The numbers that follow are not calculations or measurements: all are machine-learned estimates of what the specified method would give. Some random noise has been added.

Within ML-r2SCAN, the interfacial dopant segregation energy for one vanadium atom in an interstitial position at an interface site in the ZrSi (FeB type)/Ge(001) stack (remark: an idealized interface) comes to -3.0 eV.
The ML-HSE06 value of the binding energy for neutral defects (positive = bound) for the (S_O + Sb_O) complex in cubic Y₂O₃ (Ia3̄) is about 0.0 eV.
The entry for NiAl(110) bonded to WB(112) with S at an areal density of 4.3 nm^-2 in between (remark: this method has passed no lab check, and failed one on pairs that react) records the ML-r2SCAN+rVV10 relaxed adhesion energy (work per area to split the interface, minimized over which surface keeps the impurity) as about 1.15 J m⁻².
According to ML-r2SCAN, the best-site segregation energy for the Be-on-Si substitution at the interface of Si(001) with an overlayer of LaCu2 (remark: an idealized interface) equals -2.3 eV.
For a system consisting of a Bi–Zr defect pair (Bi_{Si}–Zrᵢ) in zincblende Si₀.₅Ge₀.₅ (long-range-ordered alloy), the ML-HSE06 complex binding energy (> 0 is attractive) for neutral pair from neutral constituents is 0.0 eV.
Method: ML-HSE06; property: total complex binding energy (summed formation energies of the neutral constituents minus that of the neutral cluster); structure: a cluster of two B and two Be substituted next to a vacancy in diamond-cubic Ge; value: 1.07 eV.
For the binding energy (positive if they attract) (between neutral defects) of Bi on Ge's site next to N on Ge's site in diamond-cubic Ge (Fd-3m), ML-HSE06 yields 1.56 eV.
Applied to an interstitial Cu atom at the interface between amorphous Al2Hf2O7 and Si(001) (remark: an idealized interface; a learned potential made the glass), ML-r2SCAN gives the minimum segregation energy (interface minus semiconductor interior, at the most favourable site) as 0.1 eV.
With exchange and correlation described by ML-HSE06, the pair binding energy (positive = bound) for neutral defects for N on P's site next to interstitial Nb in zinc-blende GaP (F-43m) is about 1.1 eV.
Density functional theory with ML-HSE06 puts the Eb (neutral pair from neutral constituents, positive means attraction) for interstitial Au next to interstitial Pd in alpha-quartz GeO2 (P3121) at 2.2 eV.
